ML-r²SCAN predicts that Ba3Te2P2Se4 in R-3c has a predicted direct gap Eg^dir of 1.46 eV.
ML-r2SCAN+rVV10 gives Ag2Bi2US6 in P-4 a predicted direct gap Eg^dir of 0.66 eV.